Surrogate-model predictions

[ML-predicted r2SCAN+rVV10] P4/mmm TiAl(101) on Pca21 HfO2(100) (remark: this method failed a lab check: work of separation): ideal work of separation (W_sep) = 2 J/m2
[ML-predicted r2SCAN+rVV10] P4/mmm FeNi(100) on R-3m RbLuSe2(11-20) (remark: this method failed a lab check: work of separation): ideal work of separation (W_sep) = 1.1 J/m2
[ML-predicted r2SCAN+rVV10] C15 ZrW2(100)/cubic LaRh2(100) interface: ideal work of separation (W_sep) = 5.3 J/m2
[ML-predicted r2SCAN+rVV10] antifluorite Be2C(111)/orthorhombic SrCaSn(100) interface: ideal work of separation (W_sep) = 0.7 J/m2
[ML-predicted r2SCAN+rVV10] cubic FeNi3(111)/tetragonal ZrO2(001) interface (remark: this method failed a lab check: work of separation): ideal work of separation (W_sep) = 1.7 J/m2
[ML-predicted r2SCAN+rVV10] orthorhombic RuB2(001)/bcc Nb(110) interface: ideal work of separation (W_sep) = 4.4 J/m2
[ML-predicted r2SCAN+rVV10] trigonal MgBe2N2(10-11)/cubic ZnSe(100) interface: ideal work of separation (W_sep) = 0.6 J/m2
[ML-predicted r2SCAN+rVV10] orthorhombic Ru2Si(001)/tetragonal Ga2AsP(001) [zincblende (100)] interface (remark: this method failed a lab check: work of separation): ideal work of separation (W_sep) = 2.3 J/m2
[ML-predicted r2SCAN+rVV10] cubic NbO(100)/cubic HfC(100) interface: ideal work of separation (W_sep) = 2.9 J/m2
[ML-predicted r2SCAN+rVV10] rock-salt NdTe(100)/orthorhombic BaGeO3(001) interface (remark: this method failed a lab check: work of separation): ideal work of separation (W_sep) = 0.8 J/m2
[ML-predicted r2SCAN+rVV10] P-3m1 Ni2In3(01-11) on Fd-3m TiW(110) [bcc (110)]: ideal work of separation (W_sep) = 3.2 J/m2
[ML-predicted r2SCAN+rVV10] tetragonal MnIr(112)/pyrite-type PdSb2(110) interface: ideal work of separation (W_sep) = 3.1 J/m2
[ML-predicted r2SCAN+rVV10] β-WP2(010)/rhombohedral TiNb3O6(10-11) interface (remark: this method failed a lab check: work of separation): ideal work of separation (W_sep) = 0.8 J/m2
[ML-predicted r2SCAN+rVV10] P-3m1 SrMg2As2(0001) on P4/nmm CaHCl(001): ideal work of separation (W_sep) = 0.3 J/m2
[ML-predicted r2SCAN+rVV10] orthorhombic Fe3C(010)/TiO2(100) [P4_2/mnm] interface (remark: this method failed a lab check: work of separation): ideal work of separation (W_sep) = 2.2 J/m2
[ML-predicted r2SCAN+rVV10] fergusonite GdNbO4(010)/zinc-blende ZnTe(110) interface: ideal work of separation (W_sep) = 0.3 J/m2
[ML-predicted r2SCAN+rVV10] monoclinic Pd5B2(201)/trigonal SrMg2As2(0001) interface (remark: this method failed a lab check: work of separation): ideal work of separation (W_sep) = 1.9 J/m2
[ML-predicted r2SCAN+rVV10] L12 CuAu3(100)/CsCl-type ThTe(110) interface: ideal work of separation (W_sep) = 2.3 J/m2
[ML-predicted r2SCAN+rVV10] cubic Pd3Sn(111)/hexagonal InGaO3(0001) interface (remark: this method failed a lab check: work of separation): ideal work of separation (W_sep) = 1.2 J/m2
[ML-predicted r2SCAN+rVV10] Zr(0001) on LaInO3(010) (orthorhombic perovskite structure) (remark: this method failed a lab check: a work of adhesion's change between two substrates): separation work = 4.1 J/m2
[ML-predicted r2SCAN+rVV10] orthorhombic AlGaN2(100) [wurtzite (11-20)]/α-B6O(01-12) interface: ideal work of separation (W_sep) = 3.7 J/m2
[ML-predicted r2SCAN+rVV10] monoclinic Cu2SiS3(010)/hexagonal GaS(0001) interface: ideal work of separation (W_sep) = 0.2 J/m2
[ML-predicted r2SCAN+rVV10] Pm-3m NiAl(110) on I-4 Zr3Te(101): ideal work of separation (W_sep) = 2.3 J/m2
[ML-predicted r2SCAN+rVV10] hexagonal Nb4AlC3(0001)/β′-TaRu(110) interface: ideal work of separation (W_sep) = 5 J/m2